Estimates only: a machine-learned model predicted what each named method would give, and no value below is a calculation or measurement. Some random noise has been added.

For substitutional Zn on the Ge site at an interface site in the Ru/Ge(111) stack (remark: an idealized interface), we find the ML-estimated r2SCAN best-site segregation energy (interface minus semiconductor interior) to be -0.9 eV.
Evaluating the segregation energy per atom (most stable interface position minus a position inside the semiconductor) for substitutional B on the Ge site at the buried interface of VSi2 (CrSi2 type)-covered Ge(001) (remark: an idealized interface) with ML-estimated r2SCAN gives about 0.4 eV.
Entry for the Sn-on-Si substitution at the interface of Hf5Sn3 on SiGe(001) (remark: an idealized interface): ML-estimated r2SCAN best-site segregation energy (interface minus semiconductor interior) = -0.4 eV.
Method: ML-estimated r2SCAN; property: energy of segregation (dopant at the optimal interface site minus dopant in the semiconductor); structure: the Nb_i defect placed at the ZrAg-on-Si(001) interface (remark: an idealized interface); value: about -2.5 eV.
